Estimates only: a machine-learned model predicted what each named method would give, and no value below is a calculation or measurement. Some random noise has been added.

The value we adopt for the ML-predicted r2SCAN interfacial work of separation (both surfaces relaxed, impurity retained by the one that binds it more strongly) of an overlayer of nickel monoaluminide (110) on lithium aluminate (100) with 2.3 N atoms per square nanometre at the buried interface (remark: not checked against measurements) is 0.4 J m-2.
The binding energy (neutral defects, positive if bound) obtained with ML-predicted HSE06 for a Bi-on-W substitution neighboring Sc at an interstitial site (Bi<sub>W</sub>–Sc<sub>i</sub>) in 2H-tungsten disulfide is 1.41 eV.
Density functional theory with ML-predicted HSE06 puts the complex binding energy (positive means attraction) for neutral defects for a nearest-neighbor Ptᵢ–Znᵢ pair in monoclinic ZrO₂ (P2₁/c) at 0.28 eV.
With the ML-predicted r²SCAN+rVV10 functional, the work of separation (relaxed separated slabs minus the joined interface, per unit area, with the impurity on its preferred side) for the ruthenium (0001)/PdCoO2 (01-12) interface with 7.3 atoms/nm² of S (remark: this method has passed no lab check, and failed one on pairs that react) works out to 0.6 J m-2.
If ML-predicted r2SCAN is used for interstitial Ti at the interface between Rh2Si and silicon (111) (remark: an idealized interface), the resulting segregation energy (final minus initial energy as the dopant leaves the semiconductor interior for the best interface site) is about -2.6 eV.
Within the ML-predicted HSE06 approximation, the total cluster binding energy for the Sb3PV cluster in diamond cubic Si (remark: all defects neutral) takes the value 6.2 eV.
The binding energy (positive if they attract) (between neutral defects) for the Ba-Ti pair (Ba_Si–Ti_Si) in elemental silicon (Si), according to ML-predicted HSE06, is 2.42 eV.
The ML-predicted r2SCAN functional places the relaxed work of separation for rhodium (001) on polar orthorhombic hafnia-structured hafnium oxide (100) with 0.54 ML of Mg trapped beneath the film (remark: not checked against measurements) at 1.0 J m-2.
The work of separation obtained with ML-predicted r²SCAN+rVV10 for a layer of tin (100) on a substrate of lanthanum oxybromide (001) with 1.4e15 C atoms per square centimetre sandwiched between them (remark: this method failed a lab check: a work of adhesion's change between two substrates) is 0.3 J m-2.
In the ML-predicted HSE06 description of the defect in α-germanium made by adding H at an interstitial site to a single N2V defect, the trap binding energy (last interstitial only, all species neutral, positive if trapped) is 2.8 eV.
With the ML-predicted r²SCAN+rVV10 functional, the relaxed interfacial work of separation for tantalum (110) in contact with titanium monoboride (101) across an interface containing H at a dose of 4.3e14 cm^-2 (remark: this method has passed no lab check, and failed one on pairs that react) works out to about 5.2 J m-2.
Our ML-predicted HSE06 estimate of the binding energy Eb (> 0 is attractive) for neutral pair from neutral constituents for a pair made of substitutional F on the As site and substitutional Te on the As site in AlAs is 0.3 eV.
Our ML-predicted r2SCAN estimate of the dopant segregation energy (positive if the dopant prefers the semiconductor interior to every interface site) for Zn on a host lattice site at the plane of contact between hafnium nitride and germanium (110) (remark: an idealized interface) is 0.14 eV.
In the ML-predicted HSE06 description of Sc on Si's site next to interstitial H in zinc-blende SiGe (F-43m, an ordered alloy), the binding energy of the complex (energy released on pairing) for neutral pair from neutral constituents is 1.8 eV.
The entry for the potassium (110)/dinickel silicide (100) boundary decorated with 1.0e15 atoms/cm² of B (remark: not checked against measurements) records the ML-predicted r2SCAN relaxed interfacial work of separation as 1.2 J m-2.
With ML-predicted r2SCAN, the interface segregation energy (referenced to the dopant inside the semiconductor, negative if the best interface site attracts it) for an interstitial Al atom at the buried interface of amorphous La0.6Al0.4O1.5-covered germanium (001) (remark: an idealized interface; a learned potential made the glass) is -6.7 eV.
For the work of separation (relaxed separated slabs minus the joined interface, per unit area, with the impurity on its preferred side) for cobalt (0001) on TaN-terminated ditantalum nitride (-12-11) with 6.9e14 atoms/cm² of P trapped beneath the film (remark: this method has passed no lab check, and failed one on pairs that react), the ML-predicted r²SCAN+rVV10 value is 3.4 J m-2.
